Approximate values: calculated results with some random noise added.

Note on rhombohedral B$_6$P(10-11) covered by orthorhombic Rh$_2$S$_3$(001): valence band offset ΔE$_v$ (positive if lower in the substrate) with approximate r²SCAN+rVV10 with HSE06 band edges is 1.33 eV.
Property: valence band offset ΔE$_v$ (positive if lower in the substrate); system: orthorhombic SrGd$_2$O$_4$(001) covered by monoclinic HfO$_2$(10-1) (remark: 4f levels left out); approximate r²SCAN+rVV10 with HSE06 band edges value: about -0.2 eV.
Entry for hexagonal WSe$_2$(0001) covered by tetragonal Na$_2$HgO$_2$(001): approximate r²SCAN+rVV10 with HSE06 band edges valence band offset ΔE$_v$ (positive if lower in the substrate) = about -0.42 eV.
The approximate r²SCAN+rVV10 with HSE06 band edges prediction for the valence band offset ΔE$_v$ (positive if lower in the substrate) of tetragonal SnF$_4$(001) covered by rock-salt NaI(100) is about 5.65 eV.
The entry for cubic InAs(110) covered by α-Ge$_3$N$_4$(10-10) records the approximate r²SCAN+rVV10 with HSE06 band edges valence band offset ΔE$_v$ (positive if lower in the substrate) as -1.82 eV.
Note that the approximate r²SCAN+rVV10 with HSE06 band edges valence band offset ΔE$_v$ (positive if lower in the substrate) for monoclinic TaON(100) covered by cubic SrSe(100) is 1.51 eV.
